Compound	Functional	Interfacial energy [J/m^2]
AlGaSb$_{2}$(001)/Hf$_{3}$Si$_{2}$ interface	ML-r2SCAN	0.84
MgAg on AlGaSb2(110)	ML-r2SCAN	0.42
PtSn on CdSe(0001)	ML-r2SCAN	0.81
c-BN(110)/YPd$_{3}$ interface	ML-r2SCAN	3.38
gallium nitride (000$\bar{1}$)/PdCoO$_{2}$ interface	ML-r2SCAN	-1.70
4H-SiC(000$\bar{1}$)/erbium monosilicide interface	ML-r2SCAN	2.02
gallium arsenide (001)/ZrGa$_{2}$ interface	ML-r2SCAN	0.69
Ho on 6H-SiC(0001)	ML-r2SCAN	0.69
aluminum nitride (0001)/nickel monosilicide interface	ML-r2SCAN	2.16
zinc telluride (001)/Hf$_{5}$Ga$_{3}$ interface	ML-r2SCAN	0.39
CoAs on 4H-SiC(000-1)	ML-r2SCAN	1.60
LaNi5 on InAlAs2(110)	ML-r2SCAN	-0.16
α-Ga$_{2}$O$_{3}$(0001)/Rh$_{2}$Ge interface	ML-r2SCAN	1.67
O-terminated diamond(001)/Ca$_{5}$Ge$_{3}$ interface	ML-r2SCAN	-4.36
ScCu2Ga on ZnS(001)	ML-r2SCAN	-0.62
Ti2Ga on Cd2SeTe(001)	ML-r2SCAN	0.17
CaAu5 on ZnS(001)	ML-r2SCAN	-0.18
silicon(110)/PdSn$_{3}$ interface, with interfacial Pd	ML-r2SCAN	0.39
silicon(110)/ScPt$_{3}$ interface	ML-r2SCAN	-0.26
V2B3 on AlGaN2(000-1)	ML-r2SCAN	2.06
silicon(001)/Ni$_{2}$In$_{3}$ interface	ML-r2SCAN	0.75
zinc selenide (001)/Hf$_{5}$Si$_{3}$ interface	ML-r2SCAN	0.18
ZrB12 on Cd2SeTe(110)	ML-r2SCAN	1.65
gallium nitride (10$\bar{1}$0)/dimolybdenum nitride interface	ML-r2SCAN	1.73
NbO on GaN(000-1)	ML-r2SCAN	-1.25
silicon(001)/titanium diboride interface, with interfacial S	ML-r2SCAN	2.04
beryllium telluride (110)/Zr$_{3}$Ir interface	ML-r2SCAN	0.02
TaV2 on GaP(001)	ML-r2SCAN	-0.12
SiGe(110)/Mo$_{3}$Ga interface	ML-r2SCAN	1.21
diamond(001)/niobium monoxide interface	ML-r2SCAN	2.84
ErSb on Si(110)	ML-r2SCAN	1.07
6H-SiC(000$\bar{1}$)/RhGa interface	ML-r2SCAN	1.48